Task: estimate the ML-r2SCAN result for CaCu$_8$Rh$_4$ in I4/mmm.
Answer: shear modulus 54 GPa

Task: estimate the ML-r2SCAN+rVV10 result for Cs$_2$FeAsSeS$_4$ in Pnma.
Answer: shear modulus 7 GPa